{"formula": "AlBaF8Pu", "sg": "P-1, no. 2", "case": "O substituting for F", "xc": "ML-hybrid DFT (HSE06)", "remark": "further charges may be stable", "transition level above valence band (+1/0) [eV]": 0.69}
{"formula": "MoTe2", "sg": "P-6m2", "case": "Ta on Mo's site", "xc": "ML-r2SCAN+rVV10 with HSE06 band edges", "remark": "further charges may be stable", "transition level above valence band (+1/0) [eV]": 0.03}
{"formula": "InGaN2", "sg": "Pmc21", "case": "Se on N's site", "xc": "ML-r2SCAN with HSE06 band edges", "remark": "further charges may be stable", "transition level above valence band (+1/0) [eV]": 1.59}
{"formula": "C13H11NOS", "sg": "P2_1, no. 4", "case": "O self-interstitial", "xc": "ML-r2SCAN with HSE06 band edges", "remark": "further charges may be stable", "transition level above valence band (+1/0) [eV]": 0.29}
{"formula": "As2Ca2Mg", "sg": "Cmc2_1, no. 36", "case": "Al substituting for Mg", "xc": "ML-r2SCAN+rVV10 with HSE06 band edges", "remark": "further charges may be stable", "transition level above valence band (+1/0) [eV]": 1.87}
{"formula": "Ca3WO6", "sg": "R-3", "case": "Sm on Ca's site", "xc": "ML-r2SCAN with HSE06 band edges", "remark": "further charges may be stable; 4f levels left out", "transition level above valence band (+1/0) [eV]": 3.86}
{"formula": "strontium stannate (SrSnO3)", "sg": "I4/mcm, no. 140", "case": "Pr substituting for Sr", "xc": "ML-r2SCAN with HSE06 band edges", "remark": "further charges may be stable; 4f levels left out", "transition level above valence band (+1/0) [eV]": 3.46}
{"formula": "ordered Ca0.5Sr0.5ZnOSe", "sg": "P3m1, no. 156", "case": "La substituting for Sr", "xc": "ML-DD-RSH-CAM", "remark": "further charges may be stable", "transition level above valence band (+1/0) [eV]": 4.01}
{"formula": "C19H20O", "sg": "Cmc2_1, no. 36", "case": "Cl substituting for O", "xc": "ML-hybrid DFT (HSE06)", "remark": "further charges may be stable", "transition level above valence band (+1/0) [eV]": 0.85}
{"formula": "TlSbO3", "sg": "P6322", "case": "O vacancy", "xc": "ML-DD-RSH-CAM", "remark": "further charges may be stable", "transition level above valence band (+1/0) [eV]": 1.93}
{"formula": "GaTaO4", "sg": "C2/m", "case": "N on O's site", "xc": "ML-hybrid DFT (HSE06)", "remark": "further charges may be stable", "transition level above valence band (+1/0) [eV]": 1.26}
{"formula": "Ba3PtS3Sr", "sg": "Cm, no. 8", "case": "S self-interstitial", "xc": "ML-hybrid DFT (HSE06)", "remark": "further charges may be stable", "transition level above valence band (+1/0) [eV]": 0.30}
{"formula": "AlBiN2", "sg": "R3m, no. 160", "case": "Sn substituting for Bi", "xc": "ML-hybrid DFT (HSE06)", "remark": "further charges may be stable", "transition level above valence band (+1/0) [eV]": 0.90}
{"formula": "NaZnSnPS", "sg": "R3m", "case": "S on Na's site", "xc": "ML-r2SCAN+rVV10 with HSE06 band edges", "remark": "further charges may be stable", "transition level above valence band (+1/0) [eV]": 0.34}
{"formula": "BeGeO3", "sg": "Cmcm, no. 63", "case": "O self-interstitial", "xc": "ML-r2SCAN with HSE06 band edges", "remark": "further charges may be stable", "transition level above valence band (+1/0) [eV]": 1.34}
{"formula": "MnTi4O10", "sg": "I41/a", "case": "Mn on O's site", "xc": "ML-hybrid DFT (HSE06)", "remark": "further charges may be stable", "transition level above valence band (+1/0) [eV]": 2.80}